Estimated by a model fitted to DFT

crystal & method & remark & separation work [J/m²] \\
\hline
Im-3m Fe(110) on P63/mmc V2AlC(10-10) & estimated r2SCAN+rVV10 & - & 2.94 \\
orthorhombic YScO$_{3}$ (110) with a hexagonal LiO (0001) overlayer & estimated r2SCAN+rVV10 & - & 1.41 \\
Fm-3m Co2FeAl(111) on Fm-3m YN(100) & estimated r2SCAN+rVV10 & this method failed a lab check: work of separation & 2.22 \\
Fm-3m Co2MnSn(111) on Cmcm CaAg(111) & estimated r2SCAN+rVV10 & - & 2.66 \\